{"formula": "KAsF₆", "sg": "R3̄m", "case": "C replacing As (C_As), in the growth that favours it most", "xc": "ML-r2SCAN with HSE06 band edges", "remark": "further charges may be stable", "E_form (EF at midgap) [eV]": 1.7}